Surrogate-model predictions

Q: What does surrogate HSE06 hybrid DFT give for interstitial Sb next to interstitial vanadium (V, which isn't a vacancy) in zinc-blende GaSb (F-43m)?
A: The binding energy (positive if they attract) (Sb_i(0) + vanadium_i(+1) → Sb_i–vanadium_i(+1)) is 0.67 eV.

Task: estimate the ML-estimated HSE06 result for the 1NN complex of one Cu atom in an interstitial position with Al on the W sublattice in tungstenite (WS2) (P63/mmc) (remark: shallow levels aren't counted).
Answer: transition level above valence band (-1/-2) 0.49 eV

Task: estimate the ML-estimated HSE06 result for the Co interstitial, q = -1 in Y2O3 (bixbyite).
Answer: migration barrier 1.17 eV

Task: estimate the ML-estimated HSE06 result for the V_C-Li_i complex in C (Fd-3m).
Answer: complex binding energy for total charge -2 6.71 eV

Q: What does surrogate r2SCAN give for vacancy-assisted F on Te sites (with V_Te) with charge +1 in ZnTe (F-43m) (zinc-blende)?
A: The rate-limiting migration barrier is 1.93 eV.

Q: What does estimated HSE06 give for the Pd_Si-Sb_Si complex in zinc-blende SiGe (an ordered alloy)?
A: The binding energy associated with Pd_Si(0) + Sb_Si(+1) → Pd_Si–Sb_Si(+1) is 0.08 eV.

Q: What does surrogate HSE06 give for a complex of a single As atom replacing P and Sr at a site normally held by In at nearest-neighbour separation in zinc-blende InP (remark: shallow levels aren't counted)?
A: The thermodynamic charge transition level (0/-1) from the valence band is 0.2 eV.

Q: What does ML-HSE06 give for Li on B's site next to Si on N's site in h-BN (P63/mmc)?
A: The Fermi-level-dependent binding energy at the valence band's top is 7.68 eV.